Estimates for ideal, clean interfaces

compound & method & remark & result \\
\hline
Pm-3m BaMoO3(111) on P63/mmc MoS2(0001) & estimated r2SCAN+rVV10 & this method failed a lab check: work of separation & separation work 2.3 J m⁻² \\
Pm-3m YAg(100) on Pm-3m CuAu3(100) & estimated r2SCAN+rVV10 & - & separation work 3.7 J m⁻² \\
film of orthorhombic Ag$_3$Sn (001) on bct In (110) & estimated r2SCAN+rVV10 & - & separation work 1.2 J m⁻² \\
Al$_2$SiO$_5$ (101) (andalusite structure)/Ta (110) interface & estimated r2SCAN+rVV10 & this method failed a lab check: a work of adhesion's change between two substrates & ideal work of separation (W$_{sep}$) 1.6 J m⁻² \\
P4/mmm CoPt(001) on Fm-3m InTe(100) & estimated r2SCAN+rVV10 & - & separation work 2.4 J m⁻² \\
film of cubic PbSe (110) on cubic KCl (110) & estimated r2SCAN+rVV10 & - & separation work 0.6 J m⁻² \\
Pm-3m HoTl(100) on P63/mmc Ru(10-10) & estimated r2SCAN+rVV10 & - & separation work 4.1 J m⁻² \\
hexagonal WN(10-10)/orthorhombic Ag2BaSnSe4(010) & estimated r2SCAN+rVV10 & this method failed a lab check: work of separation & separation work 0.4 J m⁻² \\
film of orthorhombic BaAg$_2$ (011) on cubic Mg$_2$Ge (110) & estimated r2SCAN+rVV10 & this method failed a lab check: work of separation & separation work 1.1 J m⁻² \\
film of cubic Laves phase HfMo$_2$ (110) on CsCl-type YAg (110) & estimated r2SCAN+rVV10 & - & separation work 3.4 J m⁻² \\
film of cubic LaSe (100) on tetragonal NbRu (101) & estimated r2SCAN+rVV10 & - & separation work 2 J m⁻² \\
film of hexagonal TaS$_2$ (0001) on rhombohedral RbHoO$_2$ (0001) & estimated r2SCAN+rVV10 & this method failed a lab check: work of separation & separation work 0.6 J m⁻² \\